Task: estimate the ML-r²SCAN+rVV10 result for Sr2Ti2Bi2Pt (I4/mmm).
Answer: plasma energy ħω_p 1.44 eV

Task: estimate the ML-r²SCAN result for Pd3La2Si5 (Ibam, #72).
Answer: plasma energy ħω_p 3.23 eV

Task: estimate the ML-r²SCAN result for Zn2AuZr (I4/mmm, #139).
Answer: plasma energy ħω_p 4.78 eV

Task: estimate the ML-r²SCAN result for Rh9Ru2MoFe2Al (P3m1, #156).
Answer: plasma energy ħω_p 3.24 eV